Learned estimates of DFT results for real and hypothetical materials.

| formula | symmetry | functional | predicted blueshift of the absorption onset from the bandgap [eV] |
|---|---|---|---|
| NiScTeO6 | P42nm | ML-r²SCAN+U shifted to the HSE06 gap | 0.110 |
| Ba₂SbTiS₅ | Pnna, orthorhombic | ML-r²SCAN+rVV10 shifted to the HSE06 gap | 0.098 |